Machine-learning estimates, not calculations

Within estimated HSE06, the Ag_Hf-Co_i pair in HfO2 (space group Pca21) is found to have a reaction energy gain for Ag_Hf(-3) + Co_i(+2) → Ag_Hf–Co_i(-1) of 1.97 eV.

A complex of Ta on the Zr site and a Na atom at an interstitial site in HfZrO4 (space group Pc) (an ordered alloy) was studied in estimated HSE06, where its pair binding energy at total charge 0 equals 0.46 eV.

The Cl_O-Na_i complex in monoclinic ZrO2 (space group P21/c) was studied in ML-HSE06, where its binding energy (positive if they attract) (Fermi level at the conduction band's bottom) equals 0.38 eV.

Within estimated HSE06, Sb at a Si site paired with an extra, interstitial Mn atom in 4H-SiC is found to have a charge-conserving binding energy for Sb_Si(+1) + Mn_i(+2) → Sb_Si–Mn_i(+3) of -1.09 eV.

Within surrogate HSE06, the +1 state of interstitial Mo atoms in wurtzite GaN is found to have a kinetic barrier to long-range diffusion of 1.46 eV.

Within ML-estimated HSE06, the nearest-neighbour pair of substitutional Mg on the Zn site and a single Nb atom replacing Zn in crystalline InGaZnO4, with Ga and Zn ordered in rows is found to have a binding energy (positive if they attract) (Mg_Zn(0) + Nb_Zn(+3) → Mg_Zn–Nb_Zn(+3)) of 0.05 eV.

Within ML-HSE06, tantalum substituting for aluminum paired with interstitial nickel in wurtzite AlN is found to have a binding energy (positive if they attract) (between neutral defects) of 0.82 eV.

Within surrogate HSE06, Te substituting for O next to a Mn interstitial in alpha-SnO (remark: shallow levels aren't counted) is found to have a ε(+2/+1) − E_V of 0.37 eV.

Within surrogate HSE06, Cl substituting for O immediately neighbouring an extra Mn atom between lattice sites in wurtzite ZnO is found to have a neutral binding energy of -0.12 eV.

La on the Al sublattice paired with an extra Fe atom between lattice sites at nearest-neighbour distance in α-Al2O3 (space group R-3c) was studied in surrogate HSE06, where its complex binding energy for total charge +2 equals 0.45 eV.

Within ML-predicted r2SCAN, interstitial Pd, q = 0 in GaAs (space group F-43m) (zinc-blende) is found to have a migration barrier of 0.33 eV.

The Mg_B-H_i pair in cubic BAs (space group F-43m) was studied in ML-predicted HSE06 (remark: shallow levels aren't counted), where its 0/-2 ionization level above the VBM equals 1.59 eV.

Within ML-estimated HSE06, the nearest-neighbour configuration of substitutional Ba on the Al site and Hf on the Al sublattice in zinc-blende AlAs is found to have a binding energy (positive if they attract) (Ba_Al(+1) + Hf_Al(+1) → Ba_Al–Hf_Al(+2)) of -0.05 eV.

The Br_O-V_O pair, q = +3 in GeO2 (α-quartz) was studied in surrogate HSE06, where its migration barrier equals 2.81 eV.

The Cl_P-Hf_In pair in cubic InP (space group F-43m) was studied in estimated HSE06, where its reaction energy gain for Cl_P(0) + Hf_In(+1) → Cl_P–Hf_In(+1) equals 0.27 eV.

Interstitial chlorine beside aluminum replacing a silicon atom in c-Si was studied in surrogate HSE06, where its binding energy for E_F pinned at the valence band's top equals 1 eV.

The V_O-N_i complex in β-Ga2O3 (space group C2/m) was studied in ML-estimated HSE06 (remark: shallow levels aren't counted), where its +3/+1 level relative to the VBM equals 1.16 eV.

A Cl_i interstitial beside a Ti atom occupying a B site in hexagonal BN was studied in surrogate HSE06, where its E_B (neutral) equals 2.12 eV.

Within surrogate HSE06, the Ca_Si-Ge_Si pair in α-quartz SiO2 (space group P3221) is found to have a defect-pair binding energy for Ca_Si(-1) + Ge_Si(0) → Ca_Si–Ge_Si(-1) of 0.2 eV.

Migration of interstitial Ag in La2O3 (space group P-3m1) (hexagonal, charge 0) was studied in surrogate r2SCAN, where its rate-limiting migration barrier equals 0.54 eV.

Within ML-predicted hybrid DFT (HSE06), a vanadium interstitial complexed with a substitutional molybdenum impurity at the zinc site in ZnTe is found to have a complex binding energy (Mo_Zn⁰ + vanadiumᵢ⁰ ⇌ (Mo_Zn-vanadiumᵢ)⁰, positive if bound) of 0.78 eV.

Within surrogate r2SCAN, Ge interstitial with charge -2 in MgO (rock-salt) is found to have a migration barrier of 1.27 eV.

The Hf-on-Si substitution with Zr substituting for Si as its nearest neighbour in beta-Si3N4 (space group P63/m) was studied in ML-estimated HSE06 (remark: shallow levels aren't counted), where its transition level above valence band (-1/-2) equals 4.74 eV.

Within ML-HSE06, an As_O substitution paired with germanium at a titanium site in rutile TiO2 is found to have a binding energy for As_O(+5) + Ge_Ti(0) → As_O–Ge_Ti(+5) of 0.51 eV.